Surrogate-model predictions

film of cubic LaZn(100) on tetragonal BiOF(001)
functional: surrogate r²SCAN+rVV10
remark: this method failed a lab check: work of separation
ideal work of separation: 1.25 J/m²

film of monoclinic CuAl(001) on cubic NaBr(110)
functional: surrogate r²SCAN+rVV10
remark: this method failed a lab check: work of separation
ideal work of separation: 0.7 J/m²

I41md NbP(001) on Pm-3m CoAl(110)
functional: surrogate r²SCAN+rVV10
ideal work of separation: 4.18 J/m²

film of tetragonal TaO2(110) on tetragonal ZnGeP2(100)
functional: surrogate r²SCAN+rVV10
remark: this method failed a lab check: work of separation
ideal work of separation: 1.01 J/m²

film of trigonal SrZn2As2(10-11) on rhombohedral Cs2O(10-14)
functional: surrogate r²SCAN+rVV10
ideal work of separation: 0.82 J/m²

I4/mcm Zr2Si(001) on P63/mmc MoS2(0001)
functional: surrogate r²SCAN+rVV10
remark: this method failed a lab check: work of separation
ideal work of separation: 1.98 J/m²

film of fcc Rh(110) on rhombohedral Bi3Se4(0001)
functional: surrogate r²SCAN+rVV10
ideal work of separation: 2.61 J/m²

film of tetragonal Ba4Sb2O(101) on tetragonal RbAlF4(100)
functional: surrogate r²SCAN+rVV10
ideal work of separation: 0.48 J/m²

film of MAX-phase Ti2AlN(0001) on 4H SiC(0001)A
functional: surrogate r²SCAN+rVV10
remark: this method failed a lab check: work of separation
ideal work of separation: 5.45 J/m²

Fm-3m SrCl2(111) on I4/mmm Th2N2Te(102)
functional: surrogate r²SCAN+rVV10
ideal work of separation: 0.35 J/m²

Pm-3m Sr3BiN(110) on Pna21 ZnGeN2(010)
functional: surrogate r²SCAN+rVV10
ideal work of separation: 1.36 J/m²

film of cubic ScAl3(100) on hexagonal Co(0001)
functional: surrogate r²SCAN+rVV10
ideal work of separation: 3.82 J/m²

film of tetragonal Cr5B3(112) on hexagonal Zr(10-10)
functional: surrogate r²SCAN+rVV10
ideal work of separation: 4.85 J/m²

film of orthorhombic PtSi(101) on tetragonal K2PtCl4(100)
functional: surrogate r²SCAN+rVV10
remark: this method failed a lab check: work of separation
ideal work of separation: 0.34 J/m²

P63/mcm Hf5Al3N(0001) on F-43m AlAs(111)A
functional: surrogate r²SCAN+rVV10
remark: this method failed a lab check: work of separation
ideal work of separation: 2.75 J/m²

film of hexagonal Cd(10-10) on fcc Pt(100)
functional: surrogate r²SCAN+rVV10
ideal work of separation: 3.63 J/m²

film of bcc Nb(100) on C40 TaGe2(10-10)
functional: surrogate r²SCAN+rVV10
ideal work of separation: 4.05 J/m²

film of cubic TaC(100) on cubic CaTe(100)
functional: surrogate r²SCAN+rVV10
remark: this method failed a lab check: work of separation
ideal work of separation: 0.65 J/m²

film of Heusler Co2MnSn(111) on cubic TiN(100)
functional: surrogate r²SCAN+rVV10
ideal work of separation: 3.17 J/m²

film of tetragonal YPO4(100) on tetragonal SrAu2O4(112)
functional: surrogate r²SCAN+rVV10
ideal work of separation: 0.59 J/m²

film of orthorhombic NbB(010) on tetragonal Ti5Si4(100)
functional: surrogate r²SCAN+rVV10
ideal work of separation: 4.2 J/m²

film of cubic TiC(100) on orthorhombic PtGe(011)
functional: surrogate r²SCAN+rVV10
ideal work of separation: 1.69 J/m²

film of cubic Fe4N(100) on cubic InAs(100)
functional: surrogate r²SCAN+rVV10
remark: this method failed a lab check: work of separation
ideal work of separation: 2.8 J/m²

film of orthorhombic TiSi(110) on rhombohedral HgIn(01-12)
functional: surrogate r²SCAN+rVV10
ideal work of separation: 1.55 J/m²

film of η′-Cu6Sn5(110) on fcc Th(100)
functional: surrogate r²SCAN+rVV10
ideal work of separation: 2.73 J/m²

film of perovskite YScO3(001) on cubic Cu3TaSe4(110)
functional: surrogate r²SCAN+rVV10
ideal work of separation: 0.96 J/m²

film of cubic Si(111) on cubic AlP(110)
functional: surrogate r²SCAN+rVV10
ideal work of separation: 1.84 J/m²

film of MAX-phase Zr2InN(0001) on α-CdP2(110)
functional: surrogate r²SCAN+rVV10
remark: this method failed a lab check: work of separation
ideal work of separation: 2.66 J/m²

Ir(111)/Mg-ended MgB2(0001)
functional: surrogate r²SCAN+rVV10
remark: this method has passed no lab check, and failed one on pairs that react
ideal work of separation: 3.88 J/m²

Fm-3m Pb(100) on Pnma GeS(001)
functional: surrogate r²SCAN+rVV10
remark: this method failed a lab check: work of separation
ideal work of separation: 0.44 J/m²

film of orthorhombic CaZrO3(010) on hexagonal InGaO3(0001)
functional: surrogate r²SCAN+rVV10
ideal work of separation: 1.4 J/m²

CoAl(110)/AlN(10−10)
functional: surrogate r²SCAN+rVV10
remark: this method failed its lab check
ideal work of separation: 2.32 J/m²